Machine-learning estimates, not calculations

We ran surrogate r2SCAN+rVV10 on a Rh(111)/PtIn2(111) junction and found that its work of separation is 2.74 J/m².
When a NbAu2(11-20)/cubic La(100) junction is calculated with surrogate r2SCAN+rVV10, the work of separation is 3.05 J/m².
When Pm-3m TmAu(111) on Pnma Ca3AsN(110) is calculated with surrogate r2SCAN+rVV10 (remark: this method failed a lab check: work of separation), the work of separation is 1.69 J/m².
When a MoSi2(110)/Ta2Si(101) junction is calculated with surrogate r2SCAN+rVV10, the work of separation is 3.92 J/m².
We ran surrogate r2SCAN+rVV10 on Al(001) on LaInO3(001) (orthorhombic perovskite structure) (remark: this method failed a lab check: a work of adhesion's change between two substrates) and found that its work of separation is 2.14 J/m².
When a Nb3Te(100)/Hf3Ge2(100) junction is calculated with surrogate r2SCAN+rVV10, the work of separation is 3.96 J/m².
We ran surrogate r2SCAN+rVV10 on Fe(110)/FeB-type ZrSi(210) (remark: this method has passed no lab check, and failed one on pairs that react) and found that its work of separation is 3.66 J/m².
We ran surrogate r2SCAN+rVV10 on a CuS2(110)/ZnSe(110) junction (remark: this method failed a lab check: work of separation) and found that its work of separation is 0.7 J/m².